Inset: FeMgO₆Si₂; ML-estimated shear modulus = 65 GPa. Inset: Sr₀.₀₈S₀.₉₂; ML-estimated shear modulus = 3.79 GPa. Inset: YN0.8602O0.0748; ML-estimated shear modulus = 119 GPa.